# Estimates from a network trained on simulations for real and hypothetical materials (not simulated directly)

At the ML-r²SCAN level, SrBi₃CuS₆ (space group Pmc2₁) shows a valence-band hole effective mass of 2.00 mₑ.
At the ML-r2SCAN+rVV10 level, glassy Te–Pb–Ta–O (23.5 at.% Te, 9.7 at.% Pb, 2.9 at.% Ta and 63.9 at.% O) (remark: a learned potential made the glass) shows a Young's modulus of 37.7 GPa.
At the ML-r²SCAN level, SrPb4(PO4)6 (space group R-3) (at 300 K) shows a lattice thermal conductivity κ_pure of isotopically pure material of 1.03 W/(m K).
At the ML-r2SCAN+rVV10 level, Lu3Pd7Cd2 (space group P4/mmm) shows a bulk modulus K of 131 GPa.
At the ML-r²SCAN level, TaNbSi₂As₂ (space group P4mm) shows an E_f of -0.58 eV per atom.
According to ML-r2SCAN+U, NiMgGaF₆ (space group C2/c) (remark: without LO-TO splitting) has a maximum zone-center phonon frequency (no LO-TO splitting) of 548 1/cm.
At the ML-r²SCAN level, GdB6 on AlGaN2(10-10) shows a specific interface energy γi of 1.52 J/m2.
According to ML-r2SCAN+rVV10, glassy Hf–Ti–O–N (27.9 at.% Hf, 7.4 at.% Ti, 53.1 at.% O and 11.7 at.% N) (remark: a learned potential made the glass) has a Young's modulus of 155 GPa.
According to ML-r²SCAN, Lu₂Hf₃N₆ (space group C2/m) has an isotropic average of the lattice thermal conductivity tensor at 300 K without isotopic disorder (phonon Boltzmann equation, r2SCAN meta-GGA) of 8.1 W/(m K).
At the ML-r²SCAN level, LiCuSi₂B₁₂(1 0 0) surface (space group P1̄) shows an IP of 4.40 eV.
According to ML-r²SCAN, SnMgO₃ (space group R3̄) has an electronic dielectric constant of 3.57.
At the ML-r2SCAN with HSE06 band edges level, a N_{In} center in InLa₇N₈ (space group Cm) (remark: further charges may be stable) shows an E(0/-1) - E_VBM of 1.39 eV.
According to ML-HSE06, Sn₈As₂P₃Se₃ (space group P2₁) has a predicted band gap of 0.00 eV.
According to ML-r²SCAN, LuInO₃(213̄0) surface (space group P6₃cm) has an IP of 5.75 eV.
According to ML-r²SCAN, Li₅NO₅ (space group Pmm2) has a bulk modulus K of 59 GPa.
According to ML-r²SCAN, Cs₆GaP₃ (space group P1̄) has an E_f of -0.49 eV per atom.
At the ML-r2SCAN+rVV10 level, Sr4ScMnGe4 (space group P4/mmm) shows a plasma frequency ωp of 1.68 eV.
At the ML-r2SCAN+U level, Yb4Ga2Fe3F27 (space group Pca21) shows a bulk modulus K of 81 GPa.
According to ML-r2SCAN+rVV10, Al₅As₃P₂ (space group C2) has an E_f of -0.66 eV per atom.
According to ML-r²SCAN, a stack with a mixed oxide of lithium (75%) and actinium (25%) between amorphous SiO₂ and amorphous HfO₂ (remark: a learned potential made the glass; this method failed a lab check; the HfO2 is largely crystalline) has a ΔVth of -0.837 V.
According to ML-r2SCAN with hybrid band edges, amorphous Y₀.₆Si₀.₄O₁.₇ in contact with InGaP₂ (remark: a learned potential made the glass; this method failed a lab check) has an electron barrier height of 2.47 eV.
According to ML-r2SCAN+rVV10, amorphous Ge18Sb18Si21In43 (remark: a learned potential made the glass) has a per-atom formation energy of 0.06 eV per atom.
According to ML-r²SCAN, La₂Ni₄IrGe₃ (space group P4̄m2) has a plasma frequency ωp of 3.50 eV.
According to ML-r²SCAN, HfW on amorphous Al2O3 with 4.5 O/nm² between them (remark: a learned potential made the glass; this method failed a lab check) has a WF_eff of 3.84 eV.
According to ML-r2SCAN+rVV10, the Os(101̄0)/1L SnO junction has an unrelaxed work of separation W_sep of 2.38 J/m2.
According to ML-r²SCAN, Np₈Ge₂C₇ (space group R3̄m) has an E_f of -0.33 eV per atom.
At the ML-r2SCAN+U level, MgFeHfNbO₆ (space group R3) shows a predicted band gap of 1.14 eV.
According to ML-r²SCAN, Hf₃Zr₂Pt₂ (space group C2/m) has a plasma frequency ωp of 2.92 eV.
At the ML-HSE06 level, a C_{N} center in Mg₃N₂ (space group Ia3̄) (remark: further charges may be stable) shows an E(0/-1) - E_VBM of 1.64 eV.
At the ML-r2SCAN+rVV10 with HSE06 band edges level, F-43m ZnTe(110) on P-3m1 Pr2O3(0001) (remark: 4f levels left out) shows a valence band offset of ZnTe with respect to Pr₂O₃ of 2.04 eV.
At the ML-r2SCAN with HSE06 band edges level, Ge vacancy in Ag2ZnGeS4 (space group I-4) (remark: further charges may be stable) shows an E(0/-1) - E_VBM of 1.45 eV.
According to ML-r2SCAN with HSE06's shift, glassy Si–Al–W–O (13.7 at.% Si, 11.1 at.% Al, 7.8 at.% W and 67.4 at.% O) (remark: a learned potential made the glass; this method failed a lab check) has a predicted band gap energy by the Tauc method of 4.54 eV.